Surrogate-model predictions

Crystal; Theory; Remark; Work of separation [J/m²]
I4/mmm NbGa3(101) on Pnma Ca2Sn(100); ML-predicted r²SCAN+rVV10; this method failed a lab check: work of separation; 1.6